This document contains no calculations or measurements, only machine-learned estimates of what each named method would give. Some random noise has been added.

If ML-predicted HSE06 is used for the nearest-neighbour configuration of an extra Ni atom between lattice sites and the Ni_Si substitutional defect in Si (Fd-3m), the resulting neutral complex binding energy is 1.15 eV.
The table lists the ML-predicted HSE06 pairwise binding energy for the first-neighbour pair formed by interstitial Ag and vanadium occupying one Ge site in germanium (remark: all defects neutral) as 0.9 eV.
If ML-predicted HSE06 is used for a vacancy whose nearest neighbours include two Zn in Ge after capturing an interstitial Pt atom (remark: all defects neutral), the resulting binding energy of the added interstitial is about 3.25 eV.
Here the capture energy (drop in energy on adding one neutral interstitial to the neutral cluster) for the complex formed when an interstitial Li atom joins a monovacancy with one S substituted in its first shell in germanium is given by ML-predicted HSE06 as 2.11 eV.
At the ML-predicted HSE06 level, the trapping energy (energy released when the neutral cluster binds one more neutral interstitial) for interstitial Li bound to a vacancy decorated with four Sn on adjacent substitutional sites in germanium is 0.9 eV.
The ML-predicted HSE06 neutral-state binding energy for a single Zn atom replacing Si as a nearest neighbour of substitutional Ti in Si (Fd-3m) is 0.87 eV.
The ML-predicted HSE06 functional places the overall binding energy for the AsSe3V complex in germanium (remark: all defects neutral) at 8.0 eV.
For a cluster of one Sn and one Zn substituted next to a vacancy in Si (Fd-3m) (remark: all defects neutral), the ML-predicted HSE06 total vacancy-dopant binding energy is about 3.0 eV.
ML-predicted HSE06 defect-pair binding energy (all species neutral, positive for attraction) for a complex of interstitial Ti and one Al atom in place of a host Si atom at nearest-neighbour separation in silicon: 1.7 eV.
In ML-predicted HSE06, the binding energy associated with a single Bi atom replacing Si paired with Na at an interstitial site at nearest-neighbour distance in silicon (remark: all defects neutral) is 0.2 eV.
